Properties predicted by machine learning (not simulated directly):

At the ML-r2SCAN+rVV10 with HSE06 band edges level, Y2Si2O7(111) (thortveitite type) covered by Au(111) shows an electron Schottky barrier of 3.4 eV.
According to ML-r²SCAN, amorphous Co56Al22Ni12W10 (remark: a learned potential made the glass) has a mass density of 9.0 g cm⁻³.
According to ML-r²SCAN, amorphous Ni55Zr38Ti7 (remark: a learned potential made the glass; the modulus is about 15% above a fully relaxed glass's) has a modulus of elasticity in tension of 94 GPa.
According to ML-HSE, amorphous Ge3Si17As30Se50 (remark: a learned potential made the glass) has a predicted electronic gap not counting tail states of 2.3 eV.
At the ML model of a dielectric-dependent hybrid + SOC level, PbZr0.75Sn0.25O3/Sr0.5Ca0.5HfO3 on PbZr0.75Sn0.25O3(001) (remark: this method failed a lab check) shows a conduction band step from PbZr0.75Sn0.25O3 to Sr0.5Ca0.5HfO3 of 1.8 eV.
According to ML-r²SCAN, a neutral Sc vacancy in Sc9Ni4Ge3 [P4/mmm] (Sc-rich) has an E_form of 1.1 eV.
At the ML-r2SCAN, quasi-harmonic to first order level, HfO(CO3) [Pbca] shows an αV/3 at 300 K (r2SCAN) of 5 ppm/°C.
According to ML-r²SCAN, a (110)-oriented surface of Mn2Al [I4/mmm] has a surface formation energy of 1.6 J m⁻².
At the ML model of the study of a defect (r2SCAN+rVV10, against HSE06's band edges) level, H_i in Ag2HgGeTeS3 [Cm] (remark: further charges may be stable) shows a defect formation energy at mid-gap under the most favorable growth conditions of 0.9 eV.
According to ML-r2SCAN+D3, amorphous Ga8Ge30Se62 (remark: a learned potential made the glass) has a form. energy of -0.3 eV atom⁻¹.
According to ML-r2SCAN+rVV10, Al2VTeO2 [P21/m] has a bulk elastic modulus of 50 GPa.
According to ML-r2SCAN+rVV10, the black phosphorus bilayer (remark: this method failed a lab check) has a work of separation of 0.37 J m⁻².